Estimated by a model fitted to DFT

At the estimated r2SCAN+rVV10 level, Na2S (110) on top of NiBr2 (0001) shows an interface separation energy of 0.26 J m-2. According to estimated r2SCAN+rVV10, Ti2AlN (0001) on top of RbAgO (101) (remark: this method failed a lab check: work of separation) has an interface separation energy of 2.9 J m-2. At the estimated r2SCAN+rVV10 level, scheelite-structured BaWO4 (001) with an Ir (111) overlayer (remark: this method failed a lab check: a work of adhesion's change between two substrates) shows a work of interfacial separation per unit area of 0.83 J m-2. According to estimated r2SCAN+rVV10, P63/mmc Ti2GaN(10-11) on I4/mcm Hf2Si(001) has an interface separation energy of 3.18 J m-2.